Estimates for ideal, clean interfaces

fcc Co(111)/SrMg₂Sb₂(0001) interface by surrogate r2SCAN+rVV10 (remark: this method failed a lab check: work of separation) => work of separation (WoS) 1.58 J/m²
Au(111)/K(110) interface by surrogate r2SCAN+rVV10 => work of separation (WoS) 1.33 J/m²
Y₂C₃(100)/Cu₂ZnSnSe₄(001) interface by surrogate r2SCAN+rVV10 (remark: this method failed a lab check: work of separation) => work of separation (WoS) 2.61 J/m²
Cu₂CdGeTe₄(001)/cubic CdS(100) interface by surrogate r2SCAN+rVV10 => work of separation (WoS) 1.2 J/m²
NiSb(101̄0)/TaNi₂(001) interface by surrogate r2SCAN+rVV10 => work of separation (WoS) 2.81 J/m²
Ti₃SiC₂(0001)/Ag(111) interface by surrogate r2SCAN+rVV10 => work of separation (WoS) 3.36 J/m²
F-43m SiC(100) on Pnnm OsP2(101) by surrogate r2SCAN+rVV10 => work of separation (WoS) 3.95 J/m²
CoGe₂(110)/RbAu(110) interface by surrogate r2SCAN+rVV10 (remark: this method failed a lab check: work of separation) => work of separation (WoS) 1.12 J/m²
HfSi₂(010)/Cu₃Au(100) interface by surrogate r2SCAN+rVV10 => work of separation (WoS) 4.39 J/m²
Sr₂Ta₂O₇(010)/InN(112̄0) interface by surrogate r2SCAN+rVV10 => work of separation (WoS) 0.77 J/m²
MgBe₂N₂(0001)/Si(111) interface by surrogate r2SCAN+rVV10 => work of separation (WoS) 0.95 J/m²
Ti₃AlN(100)/HfTe₃(001) interface by surrogate r2SCAN+rVV10 => work of separation (WoS) 1.57 J/m²
Cu₃TaS₄(110)/rhombohedral Ga₂O₃(011̄2) interface by surrogate r2SCAN+rVV10 => work of separation (WoS) 0.74 J/m²
Ac(110)/LaOF(001) interface by surrogate r2SCAN+rVV10 (remark: this method failed a lab check: work of separation) => work of separation (WoS) 0.91 J/m²
TaSi₂(101̄1)/Ta₅Ge₃(110) interface by surrogate r2SCAN+rVV10 => work of separation (WoS) 4.14 J/m²
Ag(111)/AlF₃(0001) interface by surrogate r2SCAN+rVV10 (remark: this method failed a lab check: work of separation) => work of separation (WoS) 0.23 J/m²